Estimated by a model fitted to DFT

ML-HSE06 hybrid DFT gives Pt on C's site next to interstitial Co in C (space group Fd-3m) (remark: shallow levels aren't counted) a donor ionization energy (0/+1) of 3.47 eV.
surrogate HSE06 hybrid DFT predicts that a substitutional Ag impurity at the Al site paired with a substitutional Sc impurity at the Al site (AgAl–ScAl) in 2H-AlN has a binding energy of the complex (positive if bound) for Fermi level at the valence band maximum of 0.05 eV.